Output of a DFT surrogate for real and hypothetical materials:

* CsMg₄P₃ [P4/mmm]: ML-r2SCAN meta-GGA hole effective mass along the c axis 0.92 m_0